K4Ga5AgSe2S16 [#216] by ML-r2SCAN+rVV10 → shear elastic modulus 11.4 GPa
Ge4H5CdI2O4V [#14] by ML-r2SCAN+rVV10 → shear elastic modulus 9.3 GPa